| Crystal | Space group | Functional | Elastic stiffness constant C66 [GPa] |
|---|---|---|---|
| SrPtAg5 | P4/mmm | ML-DFT (r2SCAN) | 22.1 |